Approximate values from a learned model for possibly hypothetical materials (not first-principles results)

Formula & Space group & Case & Method & Remark & Result \\
\hline
Zn0.25Cd0.75S0.8125Se0.1875/InxGa1−xAs (x = 0.9375) heterostructure grown on AlAs0.625Sb0.375(110) & - & - & ML-HSE06+SOC & this method failed a lab check & barrier height for electrons going from the first layer to the second layer -0.23 eV \\
LiAgGa & P63/mmc & - & ML-DFT (r2SCAN) & - & predicted E_gap 0.00 eV \\
Na2GeSn3P6 & C2 & - & ML-hybrid DFT (HSE06) & - & predicted E_gap 1.71 eV \\
K3Y2SbTe6 & C2/m & neutral Y vacancy, Y-rich & ML-DFT (r2SCAN) & - & ΔEf 7.19 eV \\
Sc4TiAl3 (001) surface & Pmmm & - & ML-DFT (r2SCAN) & - & specific surface energy 1.49 J/m² \\
Pt4Ge5 (001) surface & P-4c2 & - & ML-DFT (r2SCAN) & - & electron work function 4.72 eV \\
amorphous Sr63Co37 (density 2.428 g/cm³) & - & - & ML-DFT (r2SCAN) & a learned potential made the glass & static dielectric constant 14.7 \\
amorphous Al66Se34 oxynitride with 24% N & - & - & ML-DFT (r2SCAN) & a learned potential made the glass & predicted electronic gap counting tail states 2.73 eV \\
Al0.25Ga0.75As0.5Sb0.5/Hg0.25Zn0.25Cd0.0625Mg0.4375Se on In0.875Ga0.125P(110) & - & - & ML-HSE06+SOC & this method failed a lab check & barrier height for holes going from the first layer to the second layer 1.32 eV \\
Hg0.6875Zn0.3125Te/Cd0.875Mg0.125Te on CdTe(001) & - & - & ML-HSE06+SOC & this method failed a lab check & barrier height for holes going from the first layer to the second layer 0.46 eV \\
SnTeS4 & P2/m & - & ML-hybrid DFT (HSE06) & - & high-frequency dielectric constant ε∞ 9.8 \\
Nb(110) on Nb2O5(100) (B-type pentoxide structure) & - & - & ML-r2SCAN+rVV10 with HSE06 band edges & - & electron injection barrier 0.38 eV \\